# Values estimated by a neural network for known or invented materials (not simulated directly)

With ML-r2SCAN+rVV10 and r2SCAN, we obtain for Li2InVTe4 (I-42m) a maximum effective transverse piezoelectric stress constant of a clamped thin film of 0.127 C/m².
Calculations on Cu3Ge5P6 (I-43m) with ML-r2SCAN yield a maximum effective transverse piezoelectric stress constant of a clamped thin film of 0.136 C/m².
With ML-r2SCAN, we obtain for AgAlTeS (I2_12_12_1) a maximum effective transverse piezoelectric stress constant of a clamped thin film of 0.319 C/m².
With ML-r2SCAN, we obtain for Ag2TiF6 (P-62m) a maximum effective transverse piezoelectric stress constant of a clamped thin film of 0.68 C/m².
With ML-r2SCAN, we obtain for luzonite-type InGa3N4 a maximum effective transverse piezoelectric stress constant of a clamped thin film of 0.48 C/m².
With ML-r2SCAN+rVV10 and r2SCAN, we obtain for Hg3Se2Br2 (I2_13) a maximum effective transverse piezoelectric stress constant of a clamped thin film of 0.246 C/m².
With ML-r2SCAN+U and HSE06, we obtain for Sb2MgMnO6 (R3) a maximum effective transverse piezoelectric stress constant of a clamped thin film of 1.02 C/m².
With ML-r2SCAN and PBEsol+U, we obtain for Ca2MgAs2 (Cmc2_1) a maximum effective transverse piezoelectric stress constant of a clamped thin film of 0.67 C/m².
With ML-r2SCAN, we obtain for MgSbF5 (Cc) a maximum effective transverse piezoelectric stress constant of a clamped thin film of 0.48 C/m².
With ML-r2SCAN+rVV10 and r2SCAN, we obtain for Bi2Se2S (R3m) a maximum effective transverse piezoelectric stress constant of a clamped thin film of 0.55 C/m².
With ML-r2SCAN, we obtain for Li2BeSiSe4 (I-4) a maximum effective transverse piezoelectric stress constant of a clamped thin film of 0.204 C/m².
With ML-r2SCAN+U and HSE06, we obtain for MgMnV4Sb2O11 (R3) a maximum effective transverse piezoelectric stress constant of a clamped thin film of 0.90 C/m².